Task: estimate the ML-DFT-r2SCAN result for Li₈YHf₃Ni₂Ag₄Ir₆ in P4/mmm.
Answer: ρ(300 K) 11 μΩ-cm

Task: estimate the ML-DFT-r2SCAN result for Y₇ScGa₁₆ in P1̄.
Answer: ρ(300 K) 50 μΩ-cm

Q: What does ML-DFT-r2SCAN give for HfBiSe in P4/nmm?
A: The ρ(300 K) is 43 μΩ-cm.

Q: What does ML-DFT-PBEsol give for Zr₂CTl MAX phase?
A: The ρ(300 K) is 13 μΩ-cm.

Q: What does ML-DFT-r2SCAN give for TiPt₂Ga₅ in Immm?
A: The ρ(300 K) is 36 μΩ-cm.

Task: estimate the ML-PBEsol + SOC result for Mn in Im3̄m.
Answer: ρ(300 K) 25 μΩ-cm

Task: estimate the ML-PBEsol + SOC result for NbIn2 in Immm.
Answer: ρ(300 K) 32 μΩ-cm

Q: What does ML-DFT-PBEsol give for ThAg₃₅ in P6̄m2?
A: The ρ(300 K) is 9 μΩ-cm.